Output of a DFT surrogate for possibly hypothetical materials (not simulated directly).

With ML-HSE06, we obtain for F on O's site in HfZrO4 [P21] (remark: further charges may be stable) a donor level (+1/0) above Ev of 5.15 eV.

Calculations on Fm-3m TbAs(100) on Imma SiB3(110), fit 2 with ML-r²SCAN+rVV10 (remark: this method failed a lab check) yield a work of separation of 1.46 J m-2.

Calculations on bilayer Pt with ML-r²SCAN+rVV10 (remark: this method failed a lab check) yield a work of separation of 0.474 J m-2.

Calculations on P63/mmc V2AlC(0001) on P-3m1 CaMg2Sb2(0001) with ML-r²SCAN+rVV10 with HSE06 band edges (remark: this method failed a lab check) yield a barrier height ΦBn of 0.13 eV.